formula & symmetry & system & method & remark & result \\
\hline
Al$_5$As$_3$S$_3$ & Pc & Ge$_\text{As}$ & an ML model of the study of a defect (r²SCAN+rVV10, against HSE06's band edges) & further charges may be stable & defect formation energy (DFE) with E$_F$ at the center of the band gap, under defect-favoring growth conditions 0.84 eV \\
Ba2Si3O8 & P21/c & P on O's site, in the growth that favours it most & ML-r²SCAN with HSE06 band edges & further charges may be stable & defect formation energy at mid-gap 2.99 eV \\
Li$_2$BaSi & P$\bar{4}$3m & Si$_\text{i}$, under the most favorable growth conditions for the defect & ML-r²SCAN with HSE06 band edges & further charges may be stable & defect formation energy at mid-gap 1.85 eV \\
ZnIn$_2$GeP$_4$ & I$\bar{4}$2m & V$_\text{P}$, under the most favorable growth conditions for the defect & ML-r²SCAN with HSE06 band edges & further charges may be stable & defect formation energy at mid-gap 1.84 eV \\